At the ML-r²SCAN level, CsSeF5 [Pnma] shows a vibrational free energy (298 K) of -13 meV/atom.

At the ML-r²SCAN level, SrYNpO6 [P-31c, trigonal] shows a vibrational free energy (298 K) of 23 meV/atom.

At the ML-r²SCAN level, LaAg2Sn2 [I4/mmm, tetragonal] shows a vibrational free energy (298 K) of -66 meV/atom.

According to ML-r²SCAN, RbSr4(BO3)3 [Ama2, orthorhombic] has a vibrational free energy (298 K) of 49 meV/atom.

According to ML-r²SCAN, B2GeMnP4 [I-4, tetragonal] has a vibrational free energy (298 K) of 46 meV/atom.

According to ML-r²SCAN+rVV10, Cs3NaAlB6Br12 [P2_1/m, monoclinic] has a vibrational free energy (298 K) of -27 meV/atom.

According to ML-r²SCAN, MnYIrO6 [P312] has a vibrational free energy (298 K) of 44 meV/atom.

According to ML-r²SCAN, CaZnSbF [P4/nmm, tetragonal] has a vibrational free energy (298 K) of -30 meV/atom.

According to ML-r²SCAN, cobalt monogermanide (CoGe) [P2_13, cubic] has a vibrational free energy (298 K) of -7 meV/atom.

According to ML-r²SCAN, CaZnS2 [P3m1, trigonal] has a vibrational free energy (298 K) of -10 meV/atom.

At the ML-r²SCAN level, LuCrAsTe [P4/nmm] shows a vibrational free energy (298 K) of -42 meV/atom.

At the ML-r²SCAN level, Na3Ga4B3Se3S9 [Cc, monoclinic] shows a vibrational free energy (298 K) of 1 meV/atom.